Crystal  Space group  Functional  Result
orthorhombic BaY2TiO6  Cmc2_1  ML-DFT-HSE06  optical dielectric constant 3.54
MnSn2(BO3)2  I41  ML-r2SCAN+U+rVV10 and HSE06  optical dielectric constant 4.07
triclinic Hg3Mg8SnTe12  P1  ML-DFT-r2SCAN  clamped-ion permittivity ε_∞ computed with the r2SCAN functional 6.85
orthorhombic Sr3MoN4  Pbca  ML-DFT-HSE06  optical dielectric constant 4.75
Ba2LaTaO6  R-3  ML-r2SCAN and HSE06  optical dielectric constant 4.07
tetragonal Fr3Zn10Cd9Br41  P4_3  ML-DFT-HSE06  optical dielectric constant 3.37
monoclinic Zn7BeTe8O32  C2  ML-r2SCAN and r2SCAN+rVV10  optical dielectric constant 4.16
SrBi2O4  R-3m  ML-r2SCAN and r2SCAN+rVV10  optical dielectric constant 4.32
SrAl4Sb2O12  I4/m  ML-DFT-HSE06  optical dielectric constant 3.17
orthorhombic LiAl2Ga3O8  Immm  ML-DFT-HSE06  optical dielectric constant 3.32
Y7HfW7SiO32  P1  ML-DFT-HSE06  optical dielectric constant 4.54
orthorhombic Ag2PdAs2O7  Imma  ML-DFT-HSE06  optical dielectric constant 3.59
SbI2Cl  P-1  ML-DFT-r2SCAN  clamped-ion permittivity ε_∞ computed with the r2SCAN functional 5.13
rhombohedral AgScSeO  R3m  ML-DFT-r2SCAN  clamped-ion permittivity ε_∞ computed with the r2SCAN functional 7.53
tetragonal BaCsSF  P4/nmm  ML-DFT-r2SCAN  clamped-ion permittivity ε_∞ computed with the r2SCAN functional 3.34
Nb7V7Bi2O38  P321  ML-DFT-r2SCAN  optical dielectric constant 4.80
triclinic TlInGa2Cl8  P1  ML-DFT-HSE06  optical dielectric constant 3.15
SrSc2(TeO3)4  P-1  ML-r2SCANh  optical dielectric constant 3.74
monoclinic Ca6SnSe3S5  P2_1  ML-DFT-r2SCAN  optical dielectric constant 5.29
rhombohedral BaFe3AsO7  R-3m  ML-r2SCAN+U and HSE06  optical dielectric constant 3.84
hexagonal ScAs3S6  P6_3  ML-r2SCAN and r2SCAN+rVV10  optical dielectric constant 7.56
monoclinic Na2CsTiF6  P2_1/c  ML-HSE06, on the structure from r2SCAN+U  optical dielectric constant 2.06
monoclinic YPO3  P2_1/c  ML-DFT-r2SCAN  clamped-ion permittivity ε_∞ computed with the r2SCAN functional 3.73
cubic ZnAl2O4  Fd-3m  ML-r2SCAN0  optical dielectric constant 3.02
orthorhombic Ti3Sn12TeO32  Fmmm  ML-DFT-r2SCAN  optical dielectric constant 4.85
monoclinic V(BF4)2  C2/m  ML-r2SCAN+U and HSE06  optical dielectric constant 1.89
monoclinic Na5Hf2F13  C2/m  ML-DFT-HSE06  optical dielectric constant 1.97
hexagonal SnTiO3  P6_3mc  ML-DFT-HSE06  optical dielectric constant 5.41
NaCa(SO4)F·2H2O  P21/m  ML-DFT-r2SCAN  optical dielectric constant 2.28
tetragonal RaSnF4  P4/nmm  ML-DFT-HSE06  optical dielectric constant 2.94
Zn2SnGeP4  I-4  ML-DFT-HSE06  optical dielectric constant 9.8
orthorhombic Mg3V2O8  Cmce  ML-DFT-r2SCAN  optical dielectric constant 3.62